Mn3Ni12Sb (P4/mmm, no. 123) by ML-DFT (r2SCAN) -> K0 187 GPa
LiMg2InSe4 (I-42m, no. 121), In_Mg by ML-hybrid DFT (HSE06) (remark: further charges may be stable) -> (+/0) charge transition level above the VBM 2.83 eV
Mn2Co6Al7Pb (P4/nmm, no. 129) by ML-DFT (r2SCAN) -> elastic shear modulus 56 GPa
niobium monophosphide(10-10) surface (P-6m2, no. 187) by ML-DFT (r2SCAN) -> surface energy 2.48 J m-2
AuSbF6(11-20) surface (R-3, no. 148) by ML-DFT (r2SCAN) -> surface energy 0.11 J m-2
amorphous Mo48Zn31Hf21 oxide by ML-r²SCAN+rVV10 (remark: a learned potential made the glass) -> ΔE_form -2.46 eV/atom
zinc sulfide (110) [F-43m] on top of PZT 50/50 (110) [I4mm] [perovskite (100)] by ML-r²SCAN+rVV10 with HSE06 band edges -> valence-band edge of ZnS above that of Pb2ZrTiO6 0.53 eV
ZnAl2Te4 (I-4) by ML-DFT (r2SCAN) (remark: without LO-TO splitting) -> highest-frequency Γ mode without LO–TO splitting 324 cm^-1
magnesium–zinc telluride (001) interface by ML-DFT (r2SCAN) -> γ_int -0.42 J m-2
CaSmON (P2/c) by ML-hybrid DFT (HSE06) (remark: 4f levels left out) -> predicted band gap Eg 2.07 eV
Ga3SbTeS2 (Cm, no. 8) by ML-r²SCAN and r²SCAN+rVV10 -> total (electronic + ionic) dielectric constant 11.9
amorphous SiO2-La2O3-Al2O3 (molar ratio 69.3:20.3:10.5) by ML-DFT (r2SCAN) (remark: a learned potential made the glass) -> predicted Eg (with band tails) 4.48 eV
interface between palladium(111) and lanthanum gallate (010) by ML-r²SCAN+rVV10 (remark: this method failed a lab check) -> interfacial work of separation 1.97 J m-2
CsSm(CO3)2(10-1) surface (C2/c, no. 15) by ML-DFT (r2SCAN) -> surface energy 0.39 J m-2
osmium diphosphide (010) [Pnnm] on top of Lu2WO6(100) [P2/c] by ML-r²SCAN+rVV10 with HSE06 band edges -> valence-band edge of OsP2 above that of Lu2WO6 2.99 eV
SiAg4SnMoSe8 (R3, no. 146) by ML-r²SCAN+rVV10 -> K0 34.2 GPa
tin monoxide monolayer contacted by molybdenum(110) by ML-r²SCAN+rVV10 with HSE06 band edges (remark: this method failed a lab check) -> n-SBH 1.77 eV
Nd6NpO12 (P2_1, no. 4), neutral V_O, O-rich regime by ML-DFT (r2SCAN) -> formation energy 4.07 eV
gold(110) surface (I4/mmm, no. 139) by ML-DFT (r2SCAN) -> surface energy 0.95 J m-2
amorphous Te69Sn31 oxide by ML-DFT (r2SCAN) (remark: a learned potential made the glass) -> static relative permittivity εr 17.6
amorphous Te35Ge27As26Sb12 by ML-DFT (r2SCAN) (remark: a learned potential made the glass) -> static relative permittivity εr 27.2
InGaAs (In fraction 0.5)/HgMgSe (Hg fraction 0.1875) heterojunction, pseudomorphic on InP(001) by ML-HSE06 + SOC (remark: this method failed a lab check) -> valence-band edge of In0.5Ga0.5As above that of Hg0.1875Mg0.8125Se 1.26 eV
Mg4Co2GaSi (P-6m2, no. 187) by ML-r²SCAN+rVV10 -> K0 78 GPa
SrCu2GeSe4 (I-42m, no. 121) by ML-HSE06+D3 -> predicted band gap Eg 1.33 eV